Estimates for ideal, clean interfaces

I4/mcm Mo2B(101) on Cmcm HfSi2(001) by ML-r2SCAN+rVV10 => ideal work of separation 4.1 J m⁻²
cubic LaZn(100)/cubic TiIr₃(100) stack by ML-r2SCAN+rVV10 => ideal work of separation 4.7 J m⁻²
hexagonal Be(0001)/TiSi₂(010) [Cmcm] stack by ML-r2SCAN+rVV10 => ideal work of separation 3.2 J m⁻²
MAX-phase Ti₂AlN(0001)/fcc Rh(110) stack by ML-r2SCAN+rVV10 => ideal work of separation 6 J m⁻²